Properties predicted by machine learning for possibly hypothetical materials

compound; space group; functional; remark; result
monoclinic Tm5GaTe4; C2/m; ML-r²SCAN+rVV10; 4f levels left out; predicted band gap 0.00 eV
tetragonal Ag6GeP; P4/mmm; ML-r²SCAN; -; predicted band gap 0.00 eV
junction between Zn0.875Mg0.125S0.0625Te0.9375 and ZnxCd1−xSe (x = 0.4375), pseudomorphic on GaSb(001); -; ML-HSE06+SOC; this method failed a lab check; hole barrier from the first layer into the second 0.58 eV
Lu4ScFe3O12; P2; ML-GW (G0W0 from r²SCAN); -; predicted band gap 3.14 eV
amorphous Si89Sr11 oxynitride with 35% N; -; ML-r²SCAN; a learned potential made the glass; formation energy -2.22 eV/atom
orthorhombic MgInSiN3; Pna2_1; ML-r²SCAN; -; hole mass 1.84 m_e
orthorhombic Ba5Sc6O14; Cmc2_1; ML-r²SCAN+U; -; mean electron mass 0.86 m_e
triclinic Ba2Be(BO3)2 (100); P-1; ML-r²SCAN; -; surface energy 0.57 J/m2